Estimated by a model fitted to DFT

Crystal	Space group	Case	Method	Result
wurtzite AlN	-	La-Te pair (La_{Al}–Te_{N})	ML-estimated DFT-HSE06	Eb (isolated defects minus complex) for Fermi level at the valence band maximum 0.66 eV
quartz (SiO2)	P3_221	Al-Ca pair (Al_{Si}–Ca_{Si})	ML-estimated DFT-HSE06	Eb (isolated defects minus complex) for Fermi level in the middle of the gap -1.1 eV